A fitted model's guesses for real and hypothetical materials (not first-principles results)

## amorphous Ga31Sb27Si9Te33
ML-r2SCAN+D3 results
remark: a learned potential made the glass
predicted bandgap without tail states: 1.21 eV

## amorphous La2O3-Al2O3-SiO2 (40 mol% Al2O3 and 18.2 mol% SiO2, balance La2O3)
ML-HSE06 results
remark: a learned potential made the glass
predicted electronic band gap taking tail states into account: 5.28 eV

## amorphous As27Ge11Sb6Se5Te51
ML-HSE06 results
remark: a learned potential made the glass
predicted bandgap without tail states: 1.40 eV

## amorphous Si44La29Mg27 oxynitride with 26% N
ML-HSE06 results
remark: a learned potential made the glass
predicted electronic band gap taking tail states into account: 4.15 eV

## amorphous Sb27Se73
ML-r2SCAN+D3 results
remark: a learned potential made the glass
predicted bandgap without tail states: 0.98 eV

## amorphous Sc24Se34Te42
ML-HSE06 results
remark: a learned potential made the glass
predicted bandgap without tail states: 1.74 eV

## amorphous Ge6Si19Sb5Se35S35
ML-HSE06 results
remark: a learned potential made the glass
predicted bandgap without tail states: 2.86 eV

## amorphous Y0.45Al0.29Si0.26OxNy (N/(N+O) = 0.21)
ML-HSE06 results
remark: a learned potential made the glass
predicted electronic band gap taking tail states into account: 4.34 eV

## amorphous Al2O3-SiO2-Y2O3 (35.3 mol% Al2O3 and 11.8 mol% Y2O3, balance SiO2)
ML-HSE06 results
remark: a learned potential made the glass
predicted electronic band gap taking tail states into account: 5.60 eV

## amorphous As96Al4 oxynitride with 12% N
ML-r²SCAN results
remark: a learned potential made the glass
predicted electronic band gap taking tail states into account: 2.78 eV

## amorphous Si53Y39Ti8 oxynitride with 28% N
ML-HSE06 results
remark: a learned potential made the glass
predicted electronic band gap taking tail states into account: 3.63 eV

## amorphous Ta0.51Si0.36Y0.13OxNy (N/(N+O) = 0.4)
ML-r²SCAN results
remark: a learned potential made the glass
predicted electronic band gap taking tail states into account: 2.55 eV